These calculated values have been blurred a little, so none is exact

Within approximate HSE06, C at a site normally held by O as a nearest neighbour of Cu at an interstitial site in monoclinic HfO2 (remark: the host may rearrange around C_O–Cu_i(+4); a level of C_O–Cu_i may be missing) is found to have a thermodynamic +4/0 level above the valence band of 2.12 eV.